Estimated by a model fitted to DFT

hexagonal Co(10-10) grown on BaAgSb(0001) by ML-r2SCAN+rVV10 (remark: this method failed a lab check: work of separation) -> work of separation 0.84 J/m²